Surrogate-model predictions for materials that may not exist (not simulated directly).

Task: estimate the ML-r2SCAN+rVV10 result for melt-quenched amorphous Sn15.9Zn8.1Si7.7Ga5.2O63.1 (remark: a learned potential made the glass).
Answer: elastic modulus 104 GPa

Q: What does ML-r2SCAN+rVV10 give for melt-quenched amorphous Hf23.2Si8.7Ga1.7O66.4 (remark: a learned potential made the glass)?
A: The elastic modulus is 120 GPa.

Q: What does ML-r2SCAN+rVV10 give for melt-quenched amorphous Si26.7Mg8.5Li1.9O62.9 (remark: a learned potential made the glass)?
A: The elastic modulus is 74 GPa.

Q: What does ML-r2SCAN+rVV10 give for melt-quenched amorphous HfBCH (atomic ratio Hf:B:C:H = 5:67:23:5, 2.366 g/cm3) (remark: a learned potential made the glass)?
A: The elastic modulus is 309 GPa.

Task: estimate the ML-r2SCAN+rVV10 result for melt-quenched amorphous Hf17.6Sr12.9Lu8.6O60.9 (remark: a learned potential made the glass).
Answer: elastic modulus 97 GPa

Task: estimate the ML-r2SCAN+rVV10 result for melt-quenched amorphous Hf28.2Al4.6Si2.9O54.6N9.6 (remark: a learned potential made the glass).
Answer: elastic modulus 152 GPa

Task: estimate the ML-r2SCAN meta-GGA result for a-TiZrCoTa (atomic ratio Ti:Zr:Co:Ta = 39:29:20:12) (remark: a learned potential made the glass; the modulus is about 15% above a fully relaxed glass's).
Answer: elastic modulus 86 GPa

Task: estimate the ML-r2SCAN+rVV10 result for melt-quenched amorphous LaAsTe (atomic ratio La:As:Te = 66:9:25) (remark: a learned potential made the glass).
Answer: elastic modulus 40.8 GPa

Task: estimate the ML-r2SCAN+rVV10 result for melt-quenched amorphous Si30La5.3Y2.7O42.2N19.8 (remark: a learned potential made the glass).
Answer: elastic modulus 110 GPa

Q: What does ML-r2SCAN+rVV10 give for melt-quenched amorphous WNH (atomic ratio W:N:H = 58:33:9, 2.564 g/cm3) (remark: a learned potential made the glass)?
A: The elastic modulus is 302 GPa.

Task: estimate the ML-r2SCAN+rVV10 result for melt-quenched amorphous Zn14.5In13.3Sn12.5O59.6 (remark: a learned potential made the glass).
Answer: elastic modulus 111 GPa

Q: What does ML-r2SCAN+rVV10 give for melt-quenched amorphous La27.6Ga12.4O60 (remark: a learned potential made the glass)?
A: The elastic modulus is 81 GPa.